At the ML-DFT-r2SCAN level, S2Sc3Si [P-3m1, trigonal] shows a DOS(E_F) of 0.33 per eV per atom.
At the ML-r2SCAN+rVV10 level, AgRu2Te4 [P3m1, trigonal] shows an elastic anisotropy (universal index) of 0.7.
According to ML-DFT-r2SCAN, Ca2PdPtSr4 [Pnma, orthorhombic] has an rms Fermi velocity ⟨v_F²⟩^(1/2) of 3.0 ×10⁵ m/s.
According to ML-DFT-r2SCAN, DyGePt [Pnma, orthorhombic] has a stiffness coefficient c66 of 48 GPa.
According to ML-r2SCAN+rVV10, As4Ba3Fe4Mn4Te5 [I-4m2, tetragonal] has a crystallographic density D_x of 6.1 g/cm^3.
At the ML-r2SCAN+rVV10 level, Au2Mn2Te [P4/nmm, tetragonal] shows an average volume per atom of 20 Å^3/atom.
At the ML-DFT-r2SCAN level, Cu2F6Sr [Pnnm, orthorhombic] shows a predicted change in band gap per unit volumetric strain of 1.6 eV.
According to ML-DFT-r2SCAN, PdPtY3 [P-1, triclinic] has an interconnect figure of merit ρλ of 24 ×10⁻¹⁶ Ω m².